# Learned estimates of DFT results for materials that may not exist (not first-principles results)

When the neutral Nb vacancy in orthorhombic NbAu2 (Imma) (Nb-rich) is calculated with ML-LDA, the formation energy is 1.96 eV.
When a neutral N vacancy in Sc5HfN5 (C2/m) (N-rich) is calculated with ML-r²SCAN, the formation energy is 4.54 eV.
When the neutral Sc vacancy in monoclinic Sc4GeSe4 (C2/m) (Sc-rich) is calculated with ML-r²SCAN+rVV10, the formation energy is 5.24 eV.
When the neutral Ni vacancy in tetragonal LaNi2B2C (I4/mmm) (Ni-rich) is calculated with ML-r²SCAN, the formation energy is 1.57 eV.
When the neutral O vacancy in tetragonal Be6SiO8 (P-42m) (O-rich) is calculated with ML-r²SCAN, the formation energy is 7.11 eV.
When the neutral Fe vacancy in hexagonal SFe2 (P6_3/mmc) (Fe-rich) is calculated with ML-r²SCAN, the formation energy is 0.06 eV.
When the neutral H vacancy in rhombohedral Mg2AsH (R-3m) (H-rich) is calculated with ML-r²SCAN, the formation energy is 1.58 eV.
We ran ML-r²SCAN on a neutral Se vacancy in Ag2BeGeSe4 (P-1) (Se-rich) and found that its formation energy is 1.60 eV.
We ran ML-r²SCAN on the neutral O vacancy in orthorhombic La2CuGaO6 (Pmna) (O-rich) and found that its formation energy is 1.53 eV.
When the neutral O vacancy in rhombohedral La6CrO12 (R-3) (O-rich) is calculated with ML-r²SCAN, the formation energy is 1.31 eV.
We ran ML-r²SCAN on a neutral O vacancy in CaZr4(AsO4)6 (R-3) (O-rich) and found that its formation energy is 2.65 eV.
We ran ML-r²SCAN on the neutral O vacancy in monoclinic CaP2O6 (C2/c) (O-rich) and found that its formation energy is 4.09 eV.
When the neutral Hf vacancy in hexagonal Hf5Ge3 (P6_3/mcm) (Hf-rich) is calculated with ML-r²SCAN, the formation energy is 1.99 eV.
We ran ML-r²SCAN on a neutral Al vacancy in TiAl4C4 (P-6m2) (Al-rich) and found that its formation energy is 3.08 eV.
When the neutral O vacancy in orthorhombic Li3InNb2O8 (Pnnm) (O-rich) is calculated with ML-r²SCAN, the formation energy is 4.87 eV.
When the neutral F vacancy in cubic RhSnF (P2_13) (F-rich) is calculated with ML-r²SCAN+rVV10, the formation energy is 3.93 eV.
When a neutral O vacancy in Pb3Rh2O7 (Ccce) (O-rich) is calculated with ML-r²SCAN, the formation energy is 1.56 eV.
When the neutral Se vacancy in rhombohedral HgBiAsSe (R3m) (Se-rich) is calculated with ML-r²SCAN, the formation energy is 1.46 eV.
We ran ML-r²SCAN on the neutral N vacancy in orthorhombic BaWRe2N6 (Amm2) (N-rich) and found that its formation energy is 1.35 eV.
When a neutral Sb vacancy in SrSb2 (P21/m) (Sb-rich) is calculated with ML-r²SCAN+rVV10, the formation energy is 0.68 eV.
We ran ML-r²SCAN on the neutral Au vacancy in monoclinic Ti3PtAuC2 (P2/m) (Au-rich) and found that its formation energy is 1.19 eV.
We ran ML-r²SCAN on a neutral Cu vacancy in LaLuCu2O2Te2 (P4mm) (Cu-rich) and found that its formation energy is -0.30 eV.
When a neutral Y vacancy in YVO4 (P2/c) (Y-rich) is calculated with ML-r²SCAN, the formation energy is 14.45 eV.
We ran ML-r²SCAN on the neutral Ge vacancy in hexagonal Fe5Ge3 (P6_3/mcm) (Ge-rich) and found that its formation energy is 1.25 eV.
We ran ML-r²SCAN on the neutral Al vacancy in orthorhombic Al4CuSiNi3Pt (Cmmm) (Al-rich) and found that its formation energy is 1.30 eV.
We ran ML-r²SCAN on a neutral Nb vacancy in Ba6Nb3Al (P21/m) (Nb-rich) and found that its formation energy is 0.82 eV.
When the neutral Ti vacancy in hexagonal Ti7Nb (P6_3/mmc) (Ti-rich) is calculated with ML-r²SCAN, the formation energy is 1.97 eV.
We ran ML-LDA on the neutral O vacancy in orthorhombic O2Pd2Si (Fdd2) (O-rich) and found that its formation energy is 3.63 eV.
When the neutral Ti vacancy in tetragonal TiTaFeRu (P4mm) (Ti-rich) is calculated with ML-r²SCAN, the formation energy is 3.08 eV.
When a neutral U vacancy in Tl2US3 (P21/m) (U-rich) is calculated with ML-r²SCAN+rVV10, the formation energy is 5.05 eV.
We ran ML-r²SCAN on a neutral O vacancy in Al2VO(BO3)2 (R32) (O-rich) and found that its formation energy is 6.24 eV.
When the neutral Pb vacancy in orthorhombic PbY2S4 (Cmcm) (Pb-rich) is calculated with ML-r²SCAN+rVV10, the formation energy is 3.23 eV.